Compound, Symmetry, Case, Method, Result
(02-21) ZrNb3C4 surface, R-3m, -, an ML model of the study of adsorption in HSE06+D4 (starting from r²SCAN's structures), HSE06+D4 adsorption energy of oxygen -0.38 eV
(100) Au5Ge2 surface, C2/c, -, ML-RPBE, DFT-RPBE OH adsorption energy 0.28 eV
(01-12) Sc3WRu4 surface, R-3m, -, ML-RPBE, adsorption energy of atomic nitrogen at the GGA-RPBE level -1.41 eV
(111) FeNi3 surface, Pm-3m, -, an ML model of the study of adsorption in HSE06+D4 (starting from r²SCAN+rVV10's structures), energy of adsorption of CO from the D4-corrected HSE06 hybrid functional -1.79 eV
(130) AgFeSe2 surface, Ibam, -, an ML model of the study of adsorption in HSE06+D4 (starting from r²SCAN's structures), HSE06+D4 adsorption energy of oxygen 2.03 eV
(010) La11Mg9Co4 surface, Cmmm, -, an ML model of the study of adsorption in HSE06 (starting from r²SCAN's structures), HSE06 adsorption energy of H -0.83 eV
(010) Y6Pd5Cu surface, Cmmm, -, an ML model of the study of adsorption in HSE06+D4 (starting from r²SCAN's structures), HSE06+D4 adsorption energy of sulfur -3.10 eV
(21-31) MnNbC2 surface, R-3m, -, an ML model of the study of adsorption in HSE06+D4 (starting from r²SCAN's structures), HSE06+D4 adsorption energy of hydrogen -0.30 eV
(110) AlScTa2O8 surface, P-421m, -, ML-RPBE, adsorption energy of atomic hydrogen at the GGA-RPBE level 0.22 eV
(100) ordered Zr0.5Ti0.5Rh2Zn surface, P4/mmm, -, ML-RPBE, adsorption energy of atomic carbon at the GGA-RPBE level 2.23 eV
(001) stannite copper magnesium tin selenide surface, -, -, ML-RPBE, adsorption energy of atomic oxygen at the GGA-RPBE level 2.01 eV
Zr2VIn3, R-3m, (01-15) surface, ML-r2SCAN, H adsorption energy (r2SCAN) -0.81 eV